Estimates, from a fitted model

For each compound: ML-estimated enthalpy of formation ΔH_f [eV per atom]; ML-estimated volume per atom V₀ [Å³]; ML-estimated Young modulus [GPa]
ZrGe3: -0.53 17.95 180
Ag2SrO2: -1.3 16.56 70
FeNiO2 [R-3m]: -1.4 10.02 170
ScCl12: -0.9 28.7 10
InP3I12: -0.23 40.9 14
Bi2GeSe4: -0.34 26.4 54
Pd4Al3: -0.9 14.46 160
SnNF: -1.1 13.29 170
As6S11 [P-1]: -0.15 23.9 25
Al5Ag2: -0.06 16.87 100
InSbF6: -2.4 15.61 28
YbIO [P4/nmm, No. 129]: -2.8 23.2 59
Cs3H12C12N13: 0.01 14.54 11
Tc3TbCl15: -1.2 26.3 20
FeBrO: -1.3 18.41 47
RuY: -0.36 19.60 120
CuMgSi2 [Cmcm, No. 63]: -0.11 15.99 120
Li17In4: -0.21 18.83 25
SrCaRuF8: -3.2 13.97 67
Sc0.5La0.5N0.87O0.1: -2.0 15.07 200
antifluorite Mg2C: -0.06 13.46 200
Na3O6Ru2: -1.5 11.60 100
TlPO3 [P213, No. 198]: -2.0 16.48 33
GdLa2 [P63/mmc]: -0.06 35.6 42